{"formula": "Pb(100)/ML antimonene contact", "xc": "ML-r2SCAN+rVV10 with HSE06 band edges", "remark": "this method failed a lab check", "E_c − E_F at the interface [eV]": 0.7}